ML-DFT-r2SCAN predicts that AgNbLa$_2$ [P2/c] has an energy of the lowest plasmon mode of 11 eV.

ML-DFT-r2SCAN predicts that GaPt$_5$Mg$_2$Ge$_2$ [P4/mbm] has an energy of the lowest plasmon mode of 16 eV.

ML-DFT-r2SCAN predicts that Zn$_6$AgNi$_2$ [C2/m] has an energy of the lowest plasmon mode of 13 eV.

ML-DFT-r2SCAN predicts that Ru$_2$Tc$_3$Ga$_3$O$_{16}$ [P6mm] has an energy of the lowest plasmon mode of 7 eV.

ML-DFT-r2SCAN predicts that SnCu$_2$Ga$_3$In$_6$Y$_6$ [P-62m] has an energy of the lowest plasmon mode of 13 eV.

ML-DFT-r2SCAN predicts that Ni4Al7 [Pnma] has an energy of the lowest plasmon mode of 18 eV.

ML-DFT-r2SCAN gives monoclinic NdRh2As2 [C2/m, no. 12] an energy of the lowest plasmon mode of 17 eV.

ML-DFT-r2SCAN predicts that PtPd$_6$Ca$_2$SrB$_2$ [R-3m] has an energy of the lowest plasmon mode of 10 eV.